Q: What does ML-r2SCAN+rVV10 give for the AlAsO4(0001) (P3121)/Bi2MgO6(110) (P42/mnm) interface (remark: this method failed a lab check)?
A: The work per unit area to separate the interface into two free surfaces is 1.34 J m⁻².